Surrogate-model predictions

According to ML-r2SCAN+rVV10, a film of ScSe(100) on Ir(111) has a work of separation of 3 J/m².
At the ML-r2SCAN+rVV10 level, I4/mcm Nb5Ge3(110) on Pm-3n Mo3Si(110) shows a work of separation of 4.9 J/m².
At the ML-r2SCAN+rVV10 level, a film of Ti5Si3(10-10) on ScB12(110) shows a work of separation of 5.2 J/m².
At the ML-r2SCAN+rVV10 level, a film of MgPdF6(01-12) on HfSe3(001) shows a work of separation of 0.3 J/m².
According to ML-r2SCAN+rVV10, a film of NaMgAs(101) on BaZrN2(001) has a work of separation of 1.5 J/m².
At the ML-r2SCAN+rVV10 level, a film of K(110) on B6As(10-11) (remark: this method failed a lab check: work of separation) shows a work of separation of 1.3 J/m².
At the ML-r2SCAN+rVV10 level, a film of Be(0001) on CoGe2(110) shows a work of separation of 2.9 J/m².
According to ML-r2SCAN+rVV10, P-6m2 TaN(10-10) on Fd-3m LaRh2(100) has a work of separation of 2.6 J/m².
According to ML-r2SCAN+rVV10, a film of PbS(111) on MgPdF6(0001) has a work of separation of 1.3 J/m².
According to ML-r2SCAN+rVV10, a film of Bi2TeO5(100) on WS2(0001) has a work of separation of 0.3 J/m².
According to ML-r2SCAN+rVV10, a film of La2Zr2O7(110) on Cu3VS4(110) has a work of separation of 0.8 J/m².
At the ML-r2SCAN+rVV10 level, a film of Co2FeAl(100) on Rh(111) shows a work of separation of 4.8 J/m².
According to ML-r2SCAN+rVV10, CuPd(110) on TaN-ended TaN(11−21) (ε-TaN structure) (remark: this method has passed no lab check, and failed one on pairs that react) has a work of separation of 3.1 J/m².
According to ML-r2SCAN+rVV10, a film of RhTe(10-10) on RbCaF3(100) (remark: this method failed a lab check: work of separation) has a work of separation of 0.2 J/m².
At the ML-r2SCAN+rVV10 level, Fm-3m Cs2PtCl6(110) on P-4m2 AlInAs2(112) [zincblende (110)] shows a work of separation of 0.3 J/m².
At the ML-r2SCAN+rVV10 level, a film of K2HgO2(001) on SrSnO3(001) shows a work of separation of 0.4 J/m².
According to ML-r2SCAN+rVV10, Pnnm FeP2(101) on Pm-3m LaAlO3(110) has a work of separation of 1.4 J/m².
At the ML-r2SCAN+rVV10 level, a film of TbZn(111) on Pb(110) shows a work of separation of 2 J/m².
According to ML-r2SCAN+rVV10, a film of BaNbO3(100) on TeO2(101) (remark: this method failed a lab check: work of separation) has a work of separation of 1.8 J/m².
At the ML-r2SCAN+rVV10 level, a film of In4Te3(010) on ZrS3(001) shows a work of separation of 0.2 J/m².
At the ML-r2SCAN+rVV10 level, a film of monoclinic MoO2(100) on YZn(111) shows a work of separation of 2.4 J/m².
According to ML-r2SCAN+rVV10, a film of MnIr(110) on Bi2TeO5(100) (remark: this method failed a lab check: work of separation) has a work of separation of 1.7 J/m².
According to ML-r2SCAN+rVV10, a film of Nb3Sn(110) on Nb3Au(110) has a work of separation of 5.3 J/m².
According to ML-r2SCAN+rVV10, Pm-3n Cr3Si(100) on Fm-3m TaC(100) has a work of separation of 3.8 J/m².